Estimates, from a fitted model

For each compound: ML-estimated longitudinal sound speed [m/s]; ML-estimated coefficient of thermal expansion [×10⁻⁶ K⁻¹]; ML-estimated Debye temperature θ_D [K]; ML-estimated coefficient of thermal conductivity [W/(m K)]; ML-estimated Youngs modulus [GPa]
Zn2Sn2SiP3 5219 7.9 352 5.4 105
CaH4CrO6 5000 17.4 374 2.20 45.9
Sb0.22GaAs0.78 4800 6.3 320 11.8 102
K8Mn10.71Li7.29Sb28 3100 22.0 174 1.51 35.8
BaSr4CdSb4 3500 15.3 199 0.78 50
Al2Zn0.3Cu0.7 6071 17.5 433 80 126
Sm6FeBi2 3300 14.0 183 1.20 68
SnTe2S6 3300 15.9 198 1.31 36.9